* tetragonal MgAg₂SiTe₄ [#82]: ML-r2SCAN+rVV10 shifted to the HSE06 gap refractive index perpendicular to the c axis at 589 nm 3.3
* trigonal cesium sodium zinc phosphide CsNaZn₂P₂ [#164]: ML-r2SCAN shifted to the HSE06 gap refractive index perpendicular to the c axis at 589 nm 3.4